A fitted model's guesses for possibly hypothetical materials (not first-principles results)

At the ML-r²SCAN+rVV10 with HSE06 band edges level, GdAlO$_3$(100) on RbErO$_2$(10$\bar{1}$4) (remark: 4f levels left out) shows a valence-band edge of GdAlO$_3$ above that of RbErO$_2$ of -0.8 eV.
According to ML-r²SCAN+rVV10 with HSE06 band edges, Sr$_3$SiO$_5$(110) on BaSnO$_3$(100) has a valence-band edge of Sr$_3$SiO$_5$ above that of BaSnO$_3$ of 1.1 eV.
At the ML-r²SCAN+rVV10 with HSE06 band edges level, Pnma Bi2S3(100) on P-3m1 CaZn2P2(10-11) shows a valence-band edge of Bi$_2$S$_3$ above that of CaZn$_2$P$_2$ of -1.8 eV.
According to ML-r²SCAN+rVV10 with HSE06 band edges, SrZnF$_4$(112) on NaHoS$_2$(0001) (remark: 4f levels left out) has a valence-band edge of SrZnF$_4$ above that of NaHoS$_2$ of -4.7 eV.
At the ML-r²SCAN+rVV10 with HSE06 band edges level, Tm$_2$O$_3$(110) on Cu$_2$O(111) (remark: 4f levels left out) shows a valence-band edge of Tm$_2$O$_3$ above that of Cu$_2$O of -2.1 eV.
At the ML-r²SCAN+rVV10 with HSE06 band edges level, P-3m1 La2O2S(01-11) on Ibam SiS2(010) shows a valence-band edge of La$_2$O$_2$S above that of SiS$_2$ of 1.4 eV.
At the ML-r²SCAN+rVV10 with HSE06 band edges level, Ag$_2$O(110) on ScPO$_4$(110) shows a valence-band edge of Ag$_2$O above that of ScPO$_4$ of 2.7 eV.
At the ML-r²SCAN+rVV10 with HSE06 band edges level, R-3c TeO3(0001) on P3121 GaPO4(0001) shows a valence-band edge of TeO$_3$ above that of GaPO$_4$ of -0.1 eV.
At the ML-r²SCAN+rVV10 with HSE06 band edges level, CdGeAs$_2$(101) on CsHgF$_3$(100) shows a valence-band edge of CdGeAs$_2$ above that of CsHgF$_3$ of 1.6 eV.
According to ML-r²SCAN+rVV10 with HSE06 band edges, InGaAs$_2$(112) [zincblende (110)] on trigonal La$_2$O$_3$(01$\bar{1}$1), lattice match 2 has a valence-band edge of InGaAs$_2$ above that of La$_2$O$_3$ of 2.5 eV.
According to ML-r²SCAN+rVV10 with HSE06 band edges, CaTiO$_3$(010) on BaS(100) has a valence-band edge of CaTiO$_3$ above that of BaS of -1.7 eV.
According to ML-r²SCAN+rVV10 with HSE06 band edges, AgCl(100) on AgInS$_2$(103) has a valence-band edge of AgCl above that of AgInS$_2$ of -0.3 eV.
According to ML-r²SCAN+rVV10 with HSE06 band edges, P-3m1 SrMg2N2(0001) on P63mc MgTe(10-10) has a valence-band edge of SrMg$_2$N$_2$ above that of MgTe of 0.6 eV.
According to ML-r²SCAN+rVV10 with HSE06 band edges, ZnAl$_2$S$_4$(110) on cubic LaAlO$_3$(110) has a valence-band edge of ZnAl$_2$S$_4$ above that of LaAlO$_3$ of 1.1 eV.
According to ML-r²SCAN+rVV10 with HSE06 band edges, BaHBr(001) on PbS(100) has a valence-band edge of BaHBr above that of PbS of -1.8 eV.
At the ML-r²SCAN+rVV10 with HSE06 band edges level, TaVO$_5$(010) on AlAs(110) shows a valence-band edge of TaVO$_5$ above that of AlAs of -3.1 eV.
According to ML-r²SCAN+rVV10 with HSE06 band edges, GaF$_3$(01$\bar{1}$2) on SrF$_2$(111) has a valence-band edge of GaF$_3$ above that of SrF$_2$ of -2.2 eV.
At the ML-r²SCAN+rVV10 with HSE06 band edges level, IrAs$_3$(110) on rhombohedral MoS$_2$(0001) shows a valence-band edge of IrAs$_3$ above that of MoS$_2$ of 1.2 eV.
According to ML-r²SCAN+rVV10 with HSE06 band edges, Pr$_2$O$_2$S(0001) on SnO(001) (remark: 4f levels left out) has a valence-band edge of Pr$_2$O$_2$S above that of SnO of -1.3 eV.
At the ML-r²SCAN+rVV10 with HSE06 band edges level, Rb$_2$Se$_3$(010) on BP(100) shows a valence-band edge of Rb$_2$Se$_3$ above that of BP of -0.6 eV.
At the ML-r²SCAN+rVV10 with HSE06 band edges level, SrS(100) on Si$_3$Ge(112) [diamond structure (110)] shows a valence-band edge of SrS above that of Si$_3$Ge of -2.1 eV.
At the ML-r²SCAN+rVV10 with HSE06 band edges level, TaRuSb(110) on CuGaSe$_2$(101) shows a valence-band edge of TaRuSb above that of CuGaSe$_2$ of 0.3 eV.
According to ML-r²SCAN+rVV10 with HSE06 band edges, RbBr(100) on InAs(110) has a valence-band edge of RbBr above that of InAs of -2.4 eV.
At the ML-r²SCAN+rVV10 with HSE06 band edges level, NaCl(100) on PtS$_2$(0001) shows a valence-band edge of NaCl above that of PtS$_2$ of -1.8 eV.
According to ML-r²SCAN+rVV10 with HSE06 band edges, P-3m1 MgAl2C2(10-11) on R-3m RbLuS2(0001) has a valence-band edge of MgAl$_2$C$_2$ above that of RbLuS$_2$ of -1.5 eV.
According to ML-r²SCAN+rVV10 with HSE06 band edges, hexagonal MoS$_2$(0001) on CdTe(110) has a valence-band edge of MoS$_2$ above that of CdTe of -0.2 eV.
At the ML-r²SCAN+rVV10 with HSE06 band edges level, MgGeAs$_2$(001) on Rb$_2$Te(110) shows a valence-band edge of MgGeAs$_2$ above that of Rb$_2$Te of 0.8 eV.
At the ML-r²SCAN+rVV10 with HSE06 band edges level, Na$_4$OI$_2$(001) on SnSb$_2$Te$_4$(0001) shows a valence-band edge of Na$_4$OI$_2$ above that of SnSb$_2$Te$_4$ of -0.9 eV.
At the ML-r²SCAN+rVV10 with HSE06 band edges level, ZnGeN$_2$(010) on Lu$_2$O$_3$(100) shows a valence-band edge of ZnGeN$_2$ above that of Lu$_2$O$_3$ of 0.9 eV.
At the ML-r²SCAN+rVV10 with HSE06 band edges level, NaF(100) on hexagonal CuI(10$\bar{1}$0) shows a valence-band edge of NaF above that of CuI of -3.8 eV.
At the ML-r²SCAN+rVV10 with HSE06 band edges level, SiC$_2$N$_4$(100) on YPO$_4$(100), lattice match 2 shows a valence-band edge of SiC$_2$N$_4$ above that of YPO$_4$ of 1.5 eV.
At the ML-r²SCAN+rVV10 with HSE06 band edges level, NaCl(100) on Cs$_2$S$_3$(010) shows a valence-band edge of NaCl above that of Cs$_2$S$_3$ of -3.2 eV.